Machine-learning estimates, not calculations

[ML-predicted HSE06] 3C-SiC [F-43m], B on Si's site next to Ge on Si's site: neutral binding energy = 0 eV
[surrogate HSE06] alpha-Al2O3, Fe substituting for Al paired with Zn on the Al site: fixed-charge binding energy for Fe_Al(+1) + Zn_Al(-1) → Fe_Al–Zn_Al(0) = 0.69 eV